Calculated results with some random noise added

| crystal | space group | system | method | remark | result |
|---|---|---|---|---|---|
| beta-Si3N4 | P6_3/m | C_Si-B_Si pair | approximate DFT-HSE06 | - | association energy (positive if bound) for (B_Si-C_Si)′ from B_Si′ + C_Si^× -0.22 eV |
| HfSiO4 | I41/amd | F on O's site next to P on Si's site | approximate DFT-HSE06 | the host may rearrange around F_O(-1); some electrons of P_Si(-3) may be the host's own | association energy (positive if bound) for (F_O-P_Si)′′′′ from F_O′ + P_Si′′′ 1.68 eV |
| HfO2 | Pca21 | vacancy of Hf next to interstitial H | approximate DFT-HSE06 | v_Hf–H_i(-5) may not be converged; v_Hf(-4) may not be converged; v_Hf can rearrange into a lower defect | association energy (positive if bound) for (v_Hf-H_i)′′′′′ from v_Hf′′′′ + H_i′ 0.14 eV |
| 4H-SiC | P6_3mc | O_C-Mg_Si pair | approximate DFT-HSE06 | - | association energy (positive if bound) for (Mg_Si-O_C)^• from Mg_Si′ + O_C^•• 3.38 eV |